Machine-learning estimates, not calculations

crystal & method & remark & result \\
\hline
Cu3Au(111) on VB(111) (CrB structure) & surrogate r2SCAN+rVV10 & this method has passed no lab check, and failed one on pairs that react & interface separation energy 3.3 J/m2 \\
film of V2C(010) (Pbcn) on TiRe(111) (Pm-3m) & surrogate r2SCAN+rVV10 & - & work of separation per unit area 5.9 J/m2 \\
film of CoSn2(101) (I4/mcm) on NiS(11-20) (R3m) & surrogate r2SCAN+rVV10 & - & work of separation per unit area 1.3 J/m2 \\
film of NaInSe2(10-14) (R-3m) on MgAl2O4(110) (Fd-3m) & surrogate r2SCAN+rVV10 & - & work of separation per unit area 0.9 J/m2 \\
film of MnBi(10-10) (P63/mmc) on LaAlO3(10-14) (R-3c) & surrogate r2SCAN+rVV10 & this method failed a lab check: work of separation & work of separation per unit area 0.9 J/m2 \\
film of Ba3SnO(100) (Pm-3m) on Be(0001) (P63/mmc) & surrogate r2SCAN+rVV10 & - & work of separation per unit area 1.8 J/m2 \\
film of NaYS2(10-14) (R-3m) on BaTe3(001) (P-421m) & surrogate r2SCAN+rVV10 & - & work of separation per unit area 0.3 J/m2 \\
film of ScGe(001) (Cmcm) on V3Sn(100) (Pm-3n) & surrogate r2SCAN+rVV10 & - & work of separation per unit area 3.4 J/m2 \\